# Learned estimates of DFT results (not simulated directly)

With ML-r2SCAN, we obtain for Sn and Sr on each other's sites in SrCaSn2 (space group Pmc21) (charge: 0) an energy to exchange two nearby atoms of 3.10 eV. Calculations on RbIr2B2 (space group #139) with ML-PBEsol yield a shear modulus of 41.3 GPa. Calculations on amorphous 51SiO2-27WO3-22HfO2 (mol%) with ML-r²SCAN+rVV10 (remark: a learned potential made the glass) yield a density of 4.48 g/cm³. With ML-r²SCAN+rVV10 with HSE06 band edges, we obtain for Cmcm NiB(010)/P-3m1 La2O3(01-11), coincidence cell 3 (remark: this method failed a lab check) an electron barrier of 2.72 eV.